Estimated by a model fitted to DFT

{"formula": "hexagonal WC (11-20)/orthorhombic LaCrO3 (001)", "xc": "ML-predicted r²SCAN+rVV10", "remark": "this method failed a lab check: work of separation", "interface separation energy [J/m2]": 2.09}
{"formula": "Ia-3d Y3Al5O12(110) on I-42d AgAlS2(101)", "xc": "ML-predicted r²SCAN+rVV10", "interface separation energy [J/m2]": 1.34}
{"formula": "olivine-type Ca2GeO4 (010)/rhombohedral NaNO3 (10-11)", "xc": "ML-predicted r²SCAN+rVV10", "interface separation energy [J/m2]": 1.05}
{"formula": "cubic Ir (111)/hexagonal Ti (10-10)", "xc": "ML-predicted r²SCAN+rVV10", "interface separation energy [J/m2]": 6.17}